A fitted model's guesses for materials that may not exist:

Calculations on Y on the Ga site in Ga5 S12 Y3 [Ia3̄d, no. 230] with ML-r²SCAN with HSE06 band edges (remark: further charges may be stable) yield a charge-state transition level (+/0) under the CBM of 2.52 eV. With ML-DD-RSH-CAM, we obtain for Te on the Zn site in Be7 Ca1 Sc2 Te18 Zn7 [P1̄, no. 2] (remark: further charges may be stable) a charge-state transition level (+/0) under the CBM of 1.60 eV. With ML-DFT-HSE06, we obtain for Zr on Sr's site in Sr2MgBiSb [Cmc21] (remark: further charges may be stable) a charge-state transition level (+/0) under the CBM of 0.31 eV. With ML-r²SCAN with HSE06 band edges, we obtain for Cl on S's site in CaGeS3 [Pnma] (remark: further charges may be stable) a charge-state transition level (+/0) under the CBM of 0.20 eV. With ML-r²SCAN with HSE06 band edges, we obtain for Fe replacing Ge in Ba1 Ge2 O5 [Cmce, no. 64] (remark: further charges may be stable) a charge-state transition level (+/0) under the CBM of 2.94 eV. With ML-DFT-HSE06, we obtain for Th replacing Tb in O4 P1 Tb1 [I4₁/amd, no. 141] (remark: further charges may be stable; 4f levels left out) a charge-state transition level (+/0) under the CBM of 2.15 eV. Calculations on C on H's site in H10C8Br3N3 [Cccm] with ML-DD-RSH-CAM (remark: further charges may be stable) yield a charge-state transition level (+/0) under the CBM of 3.30 eV. With ML-DFT-HSE06, we obtain for Zn on the Se site in Be1 Se4 Zn3 [I4̄2m, no. 121] (remark: further charges may be stable) a charge-state transition level (+/0) under the CBM of 1.33 eV. With ML-DFT-HSE06, we obtain for F on O's site in YVO4 [Cmcm] (remark: further charges may be stable) a charge-state transition level (+/0) under the CBM of 1.73 eV. Calculations on Te on Zn's site in Zn2TeSe [I-42d] with ML-DD-RSH-CAM (remark: further charges may be stable) yield a charge-state transition level (+/0) under the CBM of 1.71 eV. Calculations on an As vacancy in As2 Ga1 In1 [I4̄2d, no. 122] with ML-DD-RSH-CAM (remark: further charges may be stable) yield a charge-state transition level (+/0) under the CBM of 0.09 eV. Calculations on Cl on O's site in Cu2InGaO4 [P-3m1] with ML-r²SCAN with HSE06 band edges (remark: further charges may be stable) yield a charge-state transition level (+/0) under the CBM of 0.06 eV.